Estimated by a model fitted to DFT

[ML-r2SCAN+rVV10] indium(I) iodide (001) grown on copper zinc germanium sulfide (110): ideal work of separation = 0.55 J m-2